Surrogate-model predictions

Compound & Space group & System & Method & Result \\
\hline
α-quartz SiO2 & - & nearest-neighbour pair of Al occupying one Si site and Sr at a site normally held by Si & estimated HSE06 & stabilization energy of the pair in Al_Si(0) + Sr_Si(+2) → Al_Si–Sr_Si(+2) 1.56 eV \\
monoclinic ZrO2 & - & aluminum on the zirconium site next to silicon substituting for zirconium & surrogate HSE06 & reaction energy gain for Al_Zr(-1) + Si_Zr(0) → Al_Zr–Si_Zr(-1) 0.68 eV \\
diamond-cubic Ge & Fd-3m & 1NN complex of Zn on the Ge sublattice with Sn at a site normally held by Ge & ML-estimated HSE06 & binding energy (positive if they attract) (Sn_Ge(0) + Zn_Ge(-2) + h⁺ → Sn_Ge–Zn_Ge(-1)) 0.1 eV \\
diamond cubic Si & Fd-3m & K interstitial immediately neighbouring one Sn atom in place of a host Si atom & surrogate HSE06 & binding energy associated with Sn_Si(0) + K_i(+1) → Sn_Si–K_i(+1) 0.1 eV \\
zinc-blende AlAs & F-43m & Cr_i-O_i pair & ML-HSE06 & binding energy (positive if they attract) (between neutral defects) 0.38 eV \\
wurtzite AlN & - & Sn on Al's site next to interstitial Fe & estimated HSE06 & binding energy of the complex formed via Sn_Al(+1) + Fe_i(+2) → Sn_Al–Fe_i(+3) -1.26 eV \\
4H-SiC & - & nearest-neighbor pair of Bi in place of one C atom and substitutional Be on the Si sublattice & surrogate HSE06 & binding energy of the complex formed via Be_Si(0) + Bi_C(+1) → Be_Si–Bi_C(+1) 3.13 eV \\
ZB InP & - & complex of a Be atom at an interstitial site and a Cr_i interstitial & ML-HSE06 & binding energy of the complex formed via Be_i(+2) + Cr_i(0) → Be_i–Cr_i(+2) 0.49 eV \\
crystalline InGaZnO4, with Ga and Zn ordered in rows & - & Se_O-Y_Zn complex & estimated HSE06 & binding energy with the Fermi level at mid-gap -0.01 eV \\
baddeleyite-type HfO2 & - & Re at a site normally held by Hf as a nearest neighbour of an extra Cu atom between lattice sites & ML-HSE06 & binding energy evaluated at the host's own trapped hole's level -2.84 eV \\
ceria (CeO2) & Fm-3m & complex of a Se atom occupying an O site and a vacant Ce site & surrogate HSE06 & defect-pair binding energy for Se_O(0) + v_Ce(-4) → Se_O–v_Ce(-4) 1.4 eV \\
rhombohedral perovskite LaAlO3 & - & Ca substituting for La paired with one Sc atom in place of a host La atom at nearest-neighbour distance & estimated HSE06 & energy released by the reaction Ca_La(+1) + Sc_La(+1) → Ca_La–Sc_La(+2) 0.28 eV \\
wurtzite BeO & P63mc & substitutional B on the Be sublattice next to a Sr_Be substitution & estimated HSE06 & energy gain upon B_Be(-1) + Sr_Be(0) → B_Be–Sr_Be(-1) 0.99 eV \\
wurtzite GaN & - & complex of Li at a Ga site and Te replacing a N atom & surrogate HSE06 & pair binding energy for a Fermi level at the valence band's top 4.17 eV \\
zinc-blende ZnS & F-43m & substitutional Si on the Zn sublattice beside Nb at a Zn site & estimated HSE06 & binding energy of the neutral pair 0.47 eV \\
rutile GeO2 & - & Na substituting for Ge paired with Sb at a Ge site & surrogate HSE06 & complex binding energy with E_F at mid-gap 1.2 eV \\